# Output of a DFT surrogate for materials that may not exist (not calculations)

Within ML-HSE06, Sb2Se2S (R-3m, #166) is found to have an ε∞ of 19.4.

Within ML-r²SCAN+rVV10, In28.9Sn7.3Ga2.3O61.5 glass (remark: a learned potential made the glass) is found to have a mass density (ρ) of 6.76 g/cm³.